Compound  Symmetry  Method  Net moment [μB/atom]
Ru2IrZn  Fm-3m, #225  ML-r2SCAN  0.001
Nb3N2  R-3c, #167  ML-r2SCAN  0.000
Rb2GaSb2  Pnma, #62  ML-r2SCAN+rVV10  0.000
HfTiSi2C12  P63mc  ML-r2SCAN  0.000